# Predictions of a model fitted to DFT for known or invented materials

Calculations on K2 O8 Pt3 (20-25) (R-3m) with ML-r2SCAN meta-GGA yield a half the trace of the surface stress tensor (tensile positive) of 0.21 N/m.
With ML-r2SCAN meta-GGA, we obtain for Ba1 Pd3 Pt3 Se8 Sr1 (Cmmm) an imaginary part of the interband dielectric function at 1.5 eV of 11.3.